Estimates, from a fitted model

# ML-estimated maximum zone-centre phonon frequency [cm⁻¹]; ML-estimated volume per atom [Å³]
VCu (space group Fm-3m) = 260 12.81
BCsSe2 = 910 32.5
In₃V₂Br₉ = 270 29.6
PdTe₂Cl₆ = 350 27.3
ZnFeBr₅ = 280 29.4
ZrNb3S6 = 420 18.72
Gd₀.₃₇Ho₀.₆₃ = 130 31.6
LaPO₃ = 950 13.80
Na₂Cd₅P₄ = 270 22.3
SmEuClO₂ = 430 18.83
Al₀.₀₂Sn₀.₉₈ = 180 28.3
Al₂Ce₂Se₇ = 360 25.5
ordered BeTe₀.₅S₀.₅ = 600 18.01
YSmO₃ = 620 14.46
HTiSi₂O₆ = 1900 11.09
CsAuSe₅ = 260 30.7
CuS2Cl = 430 21.4
Nb₁.₉₇Ta₀.₀₃PN = 570 13.15
Ge₀.₉₅Ni₀.₀₅ = 270 20.0
Na₄Hf₂Si₃O₁₂ = 1100 12.56
RbZrGaH2O5 (space group Imma) = 2100 12.73
Sr₂InFe₃O₈ = 690 12.53
RbNa0.1Li0.9N2H4 = 2900 11.41
WSi = 440 13.92
Li₈Ce₆Mg₂Ge₉ = 370 20.6
Ce2MgCdO6 = 650 12.99
Ru₀.₂₅Ir₀.₇₅S₂O₈ = 1300 13.24
Sb₂Cl₃O₂ = 660 22.8
cubic K₀.₁₅Li₀.₈₅Mn₂O₄ (space group Fd-3m) = 650 10.36
MgZn₂WO₆ = 820 10.68
Ca₀.₇Sr₀.₃CuO₂ = 610 12.71
CeRhSb₀.₉₉Te₀.₀₁ = 200 22.6